Estimates for ideal, clean interfaces

rhombohedral Al2O3(01-12)/orthorhombic Ag2SiO3(010)
functional: ML-estimated r²SCAN+rVV10
work of interfacial separation: 1.27 J m-2

tetragonal TiH2(112)/orthorhombic TiGe2(010)
functional: ML-estimated r²SCAN+rVV10
work of interfacial separation: 1.99 J m-2